{"compound": "Ca4MgAuIn2", "space_group": "R-3m", "method": "ML-r²SCAN", "mean imaginary part of the interband dielectric function from 800 to 2500 nm": 31}
{"compound": "LiMnO(AsO4)", "space_group": "Pnma", "method": "ML-r²SCAN", "energy difference between the first and second conduction bands [eV]": 0.0}